Note: every value here is a machine-learned estimate of the named method's result; none was calculated or measured. Some random noise has been added.

Estimated HSE06 puts the total association energy (energy released when the vacancy and all dopants come together, all species neutral) for a vacancy whose nearest neighbours include one Sn and one Sb in Ge (Fd-3m) at 2.18 eV.
Applied to one C atom in an interstitial position at the interface that Si(001) forms with TiIr3 (remark: an idealized interface), estimated r2SCAN gives the interfacial dopant segregation energy as about -3.0 eV.
The binding energy (energy released when two neutral defects form a neutral pair) for a single Au interstitial with a substitutional vanadium atom as its nearest neighbour in germanium, according to estimated HSE06, is 2.0 eV.
With exchange and correlation described by estimated r2SCAN, the segregation energy (negative when the best interface site is more stable than a site inside the semiconductor) for C occupying one Si site at the boundary between Si(001) and a film of TiN (rock salt) (remark: an idealized interface) is -1.06 eV.
